Learned estimates of DFT results for known or invented materials:

Formula  Space group  Case  Theory  Remark  Result
GeO₄Pt  I4₁md  O vacancy defect (Vac_O)  ML-r2SCAN with HSE06 band edges  further charges may be stable  transition level above valence band (+1/0) 1.00 eV
AlF₃(011̄2)–Li(110) interface  -  -  ML-r2SCAN+rVV10 with HSE06 band edges  -  electron barrier 2.01 eV
Yb8Th2Sc3BSb11  I4/m  (001) surface  ML-r2SCAN  -  work function 3.70 eV
amorphous Al61P35Ge4 oxide  -  -  ML-r2SCAN  a learned potential made the glass  static dielectric constant 6.00
amorphous Mo90W10 oxide  -  -  ML-r2SCAN  a learned potential made the glass  static dielectric constant 13.4
Ag₃As₄MgSr₂  P4̄m2  -  ML-r2SCAN  -  formation energy -0.63 eV/atom
In₈Os  R3̄  -  ML-r2SCAN  -  shear modulus 16.5 GPa
AgRhGeS4  Imma  -  ML-r2SCAN  -  static dielectric constant 14.0
Pd4Ag4Au  I4/mmm  -  ML-r2SCAN  -  plasma frequency 5.95 eV
Y3CdAs  Imma  neutral As vacancy, As-rich  ML-r2SCAN  -  formation energy 4.51 eV
interface of AgTaO₃ with NaNb₀.₇₅Sb₀.₂₅O₃, (001) orientation, at the in-plane lattice constant of PbSnO₃  -  -  an ML model of a dielectric-dependent hybrid + spin-orbit coupling  this method failed a lab check  hole barrier from the first layer into the second 0.52 eV
MgH₂(100) [P4₂/mnm] contacted by Tc(0001) [P6₃/mmc]  -  -  ML-r2SCAN+rVV10 with HSE06 band edges  this method failed a lab check  electron barrier 1.45 eV